Surrogate-model predictions

Ta2GaC(0001)/ZrB12(111) junction by ML-r2SCAN+rVV10 => W_sep 7.92 J/m^2
TaN(10-10) [P-62m]/rhombohedral Ga2O3(0001) junction by ML-r2SCAN+rVV10 (remark: this method failed a lab check: work of separation) => W_sep 2.96 J/m^2
Sb(0001)/Pd2Si(10−11) by ML-r2SCAN+rVV10 (remark: this method has passed no lab check, and failed one on pairs that react) => W_sep 1.18 J/m^2
P63/mmc Pt2Si3(0001) on R32 Ni3S2(10-11) by ML-r2SCAN+rVV10 => W_sep 1.62 J/m^2
SrCaSi(100)/CaF2(111) junction by ML-r2SCAN+rVV10 => W_sep 0.43 J/m^2
NiAl(110)/RbAlF4(111) junction by ML-r2SCAN+rVV10 (remark: this method failed a lab check: work of separation) => W_sep 0.41 J/m^2
CuSe2(101)/TaC(100) junction by ML-r2SCAN+rVV10 => W_sep 1.23 J/m^2
ZnGa2O4(110)/cubic HfO2(110) junction by ML-r2SCAN+rVV10 => W_sep 1.99 J/m^2
I41/amd ZrSiO4(110) on P3121 Te(10-10) by ML-r2SCAN+rVV10 => W_sep 0.26 J/m^2
PtIn2(110)/Cd(10-11) junction by ML-r2SCAN+rVV10 => W_sep 1.62 J/m^2
SnSe2(0001)/Sb2Te3(0001) junction by ML-r2SCAN+rVV10 => W_sep 0.25 J/m^2
Hf2Si(211)/Cr(100) junction by ML-r2SCAN+rVV10 => W_sep 3.18 J/m^2